# A fitted model's guesses for known or invented materials

With ML-r2SCAN+rVV10, we obtain for amorphous Zr₀.₇₄Ta₀.₁₈Nb₀.₀₈O₂.₁₃ (remark: a learned potential made the glass) a material density of 6.0 g/cc. With ML-r2SCAN+rVV10, we obtain for amorphous Ta40Ti35C18K7 oxide (remark: a learned potential made the glass) a material density of 5.5 g/cc. Calculations on amorphous Al₀.₄₅In₀.₃₅Sn₀.₂O₁.₆ with ML-r2SCAN+rVV10 (remark: a learned potential made the glass) yield a material density of 5.4 g/cc. Calculations on amorphous Te18Sn6S76 with ML-r2SCAN+rVV10 (remark: a learned potential made the glass) yield a material density of 3.2 g/cc. With ML-r²SCAN, we obtain for amorphous B₈P₅Si₈₇ (remark: a learned potential made the glass) a material density of 3.7 g/cc. Calculations on amorphous Hf₀.₄₇La₀.₂₂Ta₀.₁₉Y₀.₁₂O₁.₉₂₅ with ML-r2SCAN+rVV10 (remark: a learned potential made the glass) yield a material density of 8.0 g/cc. With ML-r2SCAN+rVV10, we obtain for amorphous Hf₀.₄₆Ge₀.₃₃Zn₀.₂₁O₁.₇₉ (remark: a learned potential made the glass) a material density of 7.1 g/cc. With ML-r2SCAN+rVV10, we obtain for amorphous Ga₂₃Ge₄₀Se₃₇ (remark: a learned potential made the glass) a material density of 5.0 g/cc. With ML-r2SCAN+rVV10, we obtain for amorphous SiHfOxNy (Si:Hf = 75:25, O:N = 68:32) (remark: a learned potential made the glass) a material density of 4.3 g/cc. Calculations on amorphous Al₀.₄₈La₀.₂₅P₀.₁₄Si₀.₁₃O₁.₇₀₅ with ML-r2SCAN+rVV10 (remark: a learned potential made the glass) yield a material density of 3.9 g/cc. With ML-r²SCAN, we obtain for amorphous B₁₄Co₇₂Nb₁₄ (remark: a learned potential made the glass) a material density of 8.6 g/cc. Calculations on amorphous Al79Y21 oxynitride with 30% N with ML-r2SCAN+rVV10 (remark: a learned potential made the glass) yield a material density of 3.6 g/cc. Calculations on amorphous Ga₀.₄₉Mg₀.₃₂Zn₀.₁₉O₁.₂₄₅ with ML-r2SCAN+rVV10 (remark: a learned potential made the glass) yield a material density of 4.6 g/cc. With ML-r2SCAN+rVV10, we obtain for amorphous Si₀.₄₇Ta₀.₃₈Mg₀.₁K₀.₀₅O₂.₀₁₅ (remark: a learned potential made the glass) a material density of 4.6 g/cc. Calculations on amorphous S₁₅Se₄₆Si₃₉ with ML-r2SCAN+rVV10 (remark: a learned potential made the glass) yield a material density of 2.9 g/cc. With ML-r2SCAN+rVV10, we obtain for amorphous Ga50Te16S23Se11 (remark: a learned potential made the glass) a material density of 4.7 g/cc. Calculations on amorphous Zn50Mo26Ga24 oxide with ML-r2SCAN+rVV10 (remark: a learned potential made the glass) yield a material density of 5.5 g/cc. With ML-r²SCAN, we obtain for amorphous Fe75B19Ni6 (remark: a learned potential made the glass) a material density of 7.4 g/cc. With ML-r2SCAN+rVV10, we obtain for amorphous K₀.₈₁Ta₀.₁₅Nb₀.₀₄O₀.₈₈ (remark: a learned potential made the glass) a material density of 4.0 g/cc. Calculations on amorphous Nb₀.₈₉Ti₀.₁₁O₂.₄₄₅ with ML-r2SCAN+rVV10 (remark: a learned potential made the glass) yield a material density of 4.1 g/cc. Calculations on amorphous In₀.₄₅P₀.₂₈Zn₀.₂₇O₁.₆₄₅ with ML-r2SCAN+rVV10 (remark: a learned potential made the glass) yield a material density of 5.3 g/cc. With ML-r2SCAN+rVV10, we obtain for amorphous Si77Al19Hf4 oxide (remark: a learned potential made the glass) a material density of 2.5 g/cc. Calculations on amorphous Al₀.₇₄Zr₀.₂₄Nb₀.₀₂O₁.₆₄ with ML-r2SCAN+rVV10 (remark: a learned potential made the glass) yield a material density of 3.9 g/cc. With ML-r2SCAN+rVV10, we obtain for amorphous Zn₀.₅In₀.₂₇Ge₀.₂₃O₁.₃₆₅ (remark: a learned potential made the glass) a material density of 5.7 g/cc. With ML-r2SCAN+rVV10, we obtain for amorphous Ag₁₄S₁₄Te₇₂ (remark: a learned potential made the glass) a material density of 5.9 g/cc. With ML-r²SCAN, we obtain for amorphous Si₁₆Ta₁₁Zr₇₃ (remark: a learned potential made the glass) a material density of 7.2 g/cc. With ML-r²SCAN, we obtain for amorphous Fe52P37B11 (remark: a learned potential made the glass) a material density of 6.0 g/cc. With ML-r²SCAN, we obtain for amorphous Cu₉Sc₂₄Ti₆₇ (remark: a learned potential made the glass) a material density of 4.3 g/cc. Calculations on amorphous Ga₀.₈Al₀.₂O₁.₅ with ML-r2SCAN+rVV10 (remark: a learned potential made the glass) yield a material density of 4.9 g/cc. Calculations on amorphous AlInSrOxNy (Al:In:Sr = 49:32:19, O:N = 36:64) with ML-r2SCAN+rVV10 (remark: a learned potential made the glass) yield a material density of 4.7 g/cc. Calculations on amorphous Si₀.₄₇B₀.₃₁Al₀.₂₂O₁.₇₃₅ with ML-r2SCAN+rVV10 (remark: a learned potential made the glass) yield a material density of 2.2 g/cc. With ML-r2SCAN+rVV10, we obtain for amorphous Ti65La19Al16 oxide (remark: a learned potential made the glass) a material density of 4.4 g/cc.